| Crystal | Theory | n-SBH [eV] |
|---|---|---|
| Mo(110)/KMgF3(110) interface | ML-r²SCAN+rVV10 with HSE06 band edges | 3.11 |